Machine-learning estimates, not calculations

Compound, Symmetry, System, Functional, Remark, Result
monoclinic HfO2, P21/c, F on O's site next to La on Hf's site, ML-predicted HSE06, shallow levels aren't counted, (+1/+2) double donor level above the valence band 0.2 eV
monoclinic InGaZnO4 (IGZO), P2/m, "V_Zn-Ca_Ga complex, chemically ordered alloy", ML-predicted HSE06, -, "pair binding energy ((Ca_Ga-V_Zn) (q = 0) formed from Ca_Ga (q = -1) + V_Zn (q = +1), > 0 is attractive) 1.09 eV"
hafnon (hafnium orthosilicate), -, Fe_i-F_O complex, estimated HSE06, shallow levels aren't counted, (+2/+3) triple donor level above the valence band 2.14 eV
c-silicon, -, Mn_i-Al_Si complex, ML-predicted HSE06, -, "pair binding energy ((Al_Si-Mn_i) (q = 0) formed from Al_Si (q = -1) + Mn_i (q = +1), > 0 is attractive) 0.73 eV"
zinc-blende gallium(III) phosphide, -, V_Ga-Mn_Ga complex, ML-estimated HSE06, -, "pair binding energy (Fermi energy at the valence band edge, > 0 is attractive) 0.4 eV"
monoclinic zirconium oxide, -, "interstitial nickel (Ni_i) diffusion, +3 charge state", surrogate r2SCAN, -, migration barrier 3.31 eV
2H-aluminum nitride, -, S_N-Mo_Al complex, ML-estimated HSE06, -, "pair binding energy ((Mo_Al-S_N) (q = -1) formed from Mo_Al (q = -1) + S_N (q = 0), > 0 is attractive) 1.72 eV"
sinoite (disilicon dinitride oxide), -, Cl_O-B_Si complex, estimated HSE06, shallow levels aren't counted, (0/+1) donor level above the valence band 0.17 eV
zinc-blende AlAs, F-43m, Lu on Al's site next to N on As's site, estimated HSE06, -, "pair binding energy (neutral pair from neutral constituents, > 0 is attractive) 0.61 eV"
alpha-gallium(III) nitride, -, Ni_i-Ge_Ga complex, estimated HSE06, -, "pair binding energy (Fermi energy at mid-gap, > 0 is attractive) -0.24 eV"
alpha-stannous oxide, -, Si_O-Fe_Sn complex, ML-predicted HSE06, shallow levels aren't counted, (+1/+4) transition level above the valence band 0.23 eV
cubic C (carbon), Fd-3m, Na_i-B_C complex, ML-HSE06, -, "pair binding energy ((B_C-Na_i) (q = 0) formed from B_C (q = -1) + Na_i (q = +1), > 0 is attractive) 1.25 eV"
hexagonal boron nitride, -, V_N-Ta_B complex, ML-HSE06, shallow levels aren't counted, (−2/−1) double acceptor level above the valence band 5.45 eV
theta-aluminium oxide, C2/m, P_O-P_O complex, ML-predicted HSE06, -, "pair binding energy ((P_O-P_O) (q = +3) formed from P_O (q = +1) + P_O (q = +2), > 0 is attractive) 2.43 eV"
ZrSiO4, I41/amd, Ga on Si's site next to Y on Si's site, estimated HSE06, -, "pair binding energy ((Ga_Si-Y_Si) (q = +1) formed from Ga_Si (q = 0) + Y_Si (q = +1), > 0 is attractive) 0.52 eV"
cubic gallium antimonide, -, N_Sb-F_Sb complex, ML-estimated HSE06, shallow levels aren't counted, (0/+1) donor level below the conduction band 0.49 eV